Approximate values from a learned model for known or invented materials (not simulated directly)

When the (1 1 0) facet of V4SrMg3F16 [Cmm2] is calculated with ML-r2SCAN+U, the γ_surf is 0.8 J/m2.

We ran ML-HSE06+SOC on the junction between ZnxMg1−xSe (x = 0.5) and In0.375Al0.25Ga0.375As0.25P0.75 on Si(001) (remark: this method failed a lab check) and found that its electron barrier from Zn0.5Mg0.5Se into In0.375Al0.25Ga0.375As0.25P0.75 is 0.1 eV.

We ran ML-r2SCAN+rVV10 on a film of cubic Pb(100) on trigonal SrMg2N2(0001) (remark: this method failed a lab check) and found that its work of interfacial separation is 0.7 J/m2.

We ran ML-r2SCAN with HSE06 band edges on F incorporated on the S sublattice (FS) in Au2BaS4 [P21/m] (remark: further charges may be stable) and found that its (0/+1) level relative to the valence band maximum is 0.6 eV.